Machine-learning estimates, not calculations

Compound, Method, Remark, Work of interfacial separation [J m⁻²]
Pd(111) on a RbPrSe₂(101̄4) substrate, estimated r2SCAN+rVV10, this method failed a lab check: work of separation, 1.5
LaPt₂(110) on a Nb₄O₅(100) substrate, estimated r2SCAN+rVV10, -, 3
Pm-3m PrMg(111) on P21/m HfSe3(001), estimated r2SCAN+rVV10, this method failed a lab check: work of separation, 2.3
Sr₂PdO₃(001) on a RbSmO₂(101̄1) substrate, estimated r2SCAN+rVV10, -, 0.5